Estimated by a model fitted to DFT

| compound | case | theory | binding energy of the pair in charge state +3 [eV] |
|---|---|---|---|
| rutile GeO2 | complex of Mo at a Ge site and an extra, interstitial Mn atom | estimated HSE06 | -0.29 |